crystal  functional  remark  result
AlSb0.125As0.875/AlP0.6875As0.3125 grown on GaAs(001)  ML-HSE06 + SOC  this method failed a lab check  valence band offset Ev(AlAs0.875Sb0.125) − Ev(AlAs0.3125P0.6875) 0.53 eV
Ga0.375In0.625As/In0.25Al0.6875Ga0.0625P0.3125Sb0.6875 grown on InP(001)  ML-HSE06 + SOC  this method failed a lab check  valence band offset Ev(In0.625Ga0.375As) − Ev(In0.25Al0.6875Ga0.0625P0.3125Sb0.6875) -0.29 eV
Mg0.5Cd0.5Se/GaAs0.5Sb0.5 on InP(001)  ML-HSE06 + SOC  this method failed a lab check  valence band offset Ev(Mg0.5Cd0.5Se) − Ev(GaAs0.5Sb0.5) -1.64 eV
In0.625Al0.375As0.9375P0.0625/In0.4375Al0.5625As0.75P0.25 on In0.375Ga0.625As(001)  ML-HSE06 + SOC  this method failed a lab check  valence band offset Ev(In0.625Al0.375As0.9375P0.0625) − Ev(In0.4375Al0.5625As0.75P0.25) 0.24 eV
In0.5625Ga0.4375As/InP on Al0.875Ga0.125As(001)  ML-HSE06 + SOC  this method failed a lab check  valence band offset Ev(In0.5625Ga0.4375As) − Ev(InP) 0.49 eV
InP/In0.5Ga0.5As0.5Sb0.5 grown on InP(110)  ML-HSE06 + SOC  this method failed a lab check  valence band offset Ev(InP) − Ev(In0.5Ga0.5As0.5Sb0.5) -1.03 eV
Ge0.21875Si0.78125/Ge0.40625Si0.59375 grown on Si0.25Ge0.75(001)  ML-HSE06 + SOC  this method failed a lab check  valence band offset Ev(Si0.78125Ge0.21875) − Ev(Si0.59375Ge0.40625) -0.09 eV
Ga0.8125In0.1875N/GaN grown on AlN(0001)  ML-HSE06 + SOC  this method failed a lab check  valence band offset Ev(In0.1875Ga0.8125N) − Ev(GaN) 0.29 eV
In0.25Ga0.75As/ZnSe0.5Te0.5 on InP(001)  ML-HSE06 + SOC  this method failed a lab check  valence band offset Ev(In0.25Ga0.75As) − Ev(ZnSe0.5Te0.5) 0.44 eV
Ga0.1875In0.8125As/AlAs grown on ZnTe(001)  ML-HSE06 + SOC  this method failed a lab check  valence band offset Ev(In0.8125Ga0.1875As) − Ev(AlAs) 0.28 eV
In0.5625Al0.4375As0.9375P0.0625/Al0.5In0.5As grown on InP(001)  ML-HSE06 + SOC  this method failed a lab check  valence band offset Ev(In0.5625Al0.4375As0.9375P0.0625) − Ev(In0.5Al0.5As) 0.02 eV
AlSb0.1875As0.8125/AlP0.5625As0.4375 grown on Al0.8125Ga0.1875P(001)  ML-HSE06 + SOC  this method failed a lab check  valence band offset Ev(AlAs0.8125Sb0.1875) − Ev(AlAs0.4375P0.5625) 0.79 eV
GaAs/In0.3125Al0.6875As0.375P0.625 grown on GaAs(001)  ML-HSE06 + SOC  this method failed a lab check  valence band offset Ev(GaAs) − Ev(In0.3125Al0.6875As0.375P0.625) 0.62 eV
In0.25Ga0.75As0.0625Sb0.9375/Al0.6875In0.3125Sb grown on MgTe(001)  ML-HSE06 + SOC  this method failed a lab check  valence band offset Ev(In0.25Ga0.75As0.0625Sb0.9375) − Ev(In0.3125Al0.6875Sb) 0.36 eV
GaSb0.375As0.625/In0.625Al0.125Ga0.25As grown on InP(001)  ML-HSE06 + SOC  this method failed a lab check  valence band offset Ev(GaAs0.625Sb0.375) − Ev(In0.625Al0.125Ga0.25As) 0.40 eV
In0.6875Ga0.3125As/In0.25Ga0.75As on InP(001)  ML-HSE06 + SOC  this method failed a lab check  valence band offset Ev(In0.6875Ga0.3125As) − Ev(In0.25Ga0.75As) -0.04 eV